Neural-network predictions for possibly hypothetical materials (not calculations).

We ran ML-r²SCAN on a dilute Sr solute in fcc aluminum and found that its heat of solution from its element is 1.71 eV.